Crystal & Symmetry & Functional & Bulk modulus [GPa] \\
\hline
orthorhombic Ga$_2$Au & Pbam & ML-r2SCAN & 90 \\